* Au(001) on TiSi-terminated Ti₅Si₃(101̄1) (Mn5Si3 structure): ML-r²SCAN+rVV10 (remark: this method failed a lab check) work of interfacial separation per unit area 3.2 J m-2
* W(110) on SnO(001) (litharge structure): ML-r²SCAN+rVV10 (remark: this method failed a lab check) work of interfacial separation per unit area 1.9 J m-2
* Ce(001) on PbF₂(110) (fluorite structure): ML-r²SCAN+rVV10 (remark: this method failed a lab check) work of interfacial separation per unit area 1.9 J m-2
* Sn(100) on MoC(10−10) (tungsten carbide structure): ML-r²SCAN+rVV10 (remark: this method failed a lab check) work of interfacial separation per unit area 2.0 J m-2
* Cu(001) on Ru-ended RuSi(111) (caesium chloride structure): ML-r²SCAN+rVV10 (remark: this method failed a lab check) work of interfacial separation per unit area 3.2 J m-2
* Re(0001) on NaCl(001) (rock salt structure): ML-r²SCAN+rVV10 (remark: this method failed a lab check) work of interfacial separation per unit area 0.4 J m-2
* Li(110) on Pd2Si(11−21) (Fe2P structure): ML-r²SCAN+rVV10 (remark: this method failed a lab check) work of interfacial separation per unit area 2.3 J m-2
* Pb(001) on HfC(110) (rock salt structure): ML-r²SCAN+rVV10 (remark: this method failed a lab check) work of interfacial separation per unit area 2.2 J m-2
* Y(0001) on V-ended V2AlC(0001) (211 MAX structure): ML-r²SCAN+rVV10 (remark: this method failed a lab check) work of interfacial separation per unit area 3.3 J m-2
* Ga(010) on Ti-ended Ti2SC(0001) (211 MAX structure): ML-r²SCAN+rVV10 (remark: this method failed a lab check) work of interfacial separation per unit area 3.6 J m-2
* Zr(0001) on Y₂Si₂O₇(110) (thortveitite structure): ML-r²SCAN+rVV10 (remark: this method failed a lab check) work of interfacial separation per unit area 1.6 J m-2
* V(110) on CdF₂(111) (fluorite structure): ML-r²SCAN+rVV10 (remark: this method failed a lab check) work of interfacial separation per unit area 2.2 J m-2